Estimated by a model fitted to DFT

surrogate hybrid DFT (HSE06) run on ferroelectric orthorhombic HfO₂, complex formed by a substitutional zirconium impurity at the hafnium site and a copper interstitial (remark: shallow levels aren't counted) finished: (−/2−) CTL above the VBM = 5.61 eV
ML-estimated hybrid DFT (HSE06) run on wurtzite GaN, complex formed by a substitutional fluorine impurity at the nitrogen site and a substitutional yttrium impurity at the gallium site (remark: shallow levels aren't counted) finished: (2+/0) CTL above the VBM = 2.54 eV
surrogate hybrid DFT (HSE06) run on 4H-SiC, complex formed by a silicon antisite on the carbon site and a vacancy on the silicon sublattice (remark: shallow levels aren't counted) finished: (2+/+) CTL above the VBM = 0.34 eV